{"formula": "1L-GaSe supported on TiSe2", "xc": "ML-r2SCAN+rVV10", "work of adhesion W_adh for rigid separation [J m-2]": 0.25}
{"formula": "1L-BiOCl supported on NbC(100)", "xc": "ML-r2SCAN+rVV10", "work of adhesion W_adh for rigid separation [J m-2]": 0.46}
{"formula": "monolayer BiOI on Pd(110)", "xc": "ML-r2SCAN+rVV10", "work of adhesion W_adh for rigid separation [J m-2]": 1.08}
{"formula": "monolayer GaSe on VS2", "xc": "ML-r2SCAN+rVV10", "work of adhesion W_adh for rigid separation [J m-2]": 0.27}
{"formula": "monolayer ZrS3 on Ag(100)", "xc": "ML-r2SCAN+rVV10", "work of adhesion W_adh for rigid separation [J m-2]": 0.77}
{"formula": "1L-ZrS2 supported on Co(0001)", "xc": "ML-r2SCAN+rVV10", "work of adhesion W_adh for rigid separation [J m-2]": 1.44}
{"formula": "1L-GaTe supported on Mg(10-10)", "xc": "ML-r2SCAN+rVV10", "work of adhesion W_adh for rigid separation [J m-2]": 0.32}
{"formula": "1L-BiOCl supported on Al(100)", "xc": "ML-r2SCAN+rVV10", "work of adhesion W_adh for rigid separation [J m-2]": 0.23}
{"formula": "monolayer HfSe2 on ZrTe2", "xc": "ML-r2SCAN+rVV10", "work of adhesion W_adh for rigid separation [J m-2]": 0.24}
{"formula": "1L-SnS2 supported on Cd(0001)", "xc": "ML-r2SCAN+rVV10", "work of adhesion W_adh for rigid separation [J m-2]": 0.55}
{"formula": "1L-GaTe supported on 1T-TaSe2", "xc": "ML-r2SCAN+rVV10", "work of adhesion W_adh for rigid separation [J m-2]": 0.26}
{"formula": "1L-GeS supported on As(01-12)", "xc": "ML-r2SCAN+rVV10", "work of adhesion W_adh for rigid separation [J m-2]": 0.40}
{"formula": "1L-WSSe (Se side down) supported on Au(111)", "xc": "ML-r2SCAN+rVV10", "work of adhesion W_adh for rigid separation [J m-2]": 0.60}
{"formula": "1L-WSe2 supported on Sc(10-10)", "xc": "ML-r2SCAN+rVV10", "work of adhesion W_adh for rigid separation [J m-2]": 2.05}
{"formula": "1L-PbI2 supported on Ir(110)", "xc": "ML-r2SCAN+rVV10", "work of adhesion W_adh for rigid separation [J m-2]": 1.34}
{"formula": "1L-GaTe supported on Sb(01-12)", "xc": "ML-r2SCAN+rVV10", "work of adhesion W_adh for rigid separation [J m-2]": 0.29}
{"formula": "1L-SnSe supported on Tl(10-10)", "xc": "ML-r2SCAN+rVV10", "work of adhesion W_adh for rigid separation [J m-2]": 0.50}
{"formula": "1L-MoSi2N4 supported on NbS2", "xc": "ML-r2SCAN+rVV10", "work of adhesion W_adh for rigid separation [J m-2]": 0.32}
{"formula": "1L-HfSe2 supported on Pt(110)", "xc": "ML-r2SCAN+rVV10", "work of adhesion W_adh for rigid separation [J m-2]": 1.48}
{"formula": "1L-α-In2Se3 (octahedral In down) supported on Y(0001)", "xc": "ML-r2SCAN+rVV10", "work of adhesion W_adh for rigid separation [J m-2]": 6.05}
{"formula": "1L-Sb2Te3 supported on CoSi2(111)", "xc": "ML-r2SCAN+rVV10", "work of adhesion W_adh for rigid separation [J m-2]": 0.66}
{"formula": "1L-MoSe2 supported on VSe2", "xc": "ML-r2SCAN+rVV10", "work of adhesion W_adh for rigid separation [J m-2]": 0.32}
{"formula": "monolayer BiOI on NiSi2(110)", "xc": "ML-r2SCAN+rVV10", "work of adhesion W_adh for rigid separation [J m-2]": 0.29}
{"formula": "1L-ZrNCl supported on In(001)", "xc": "ML-r2SCAN+rVV10", "work of adhesion W_adh for rigid separation [J m-2]": 0.29}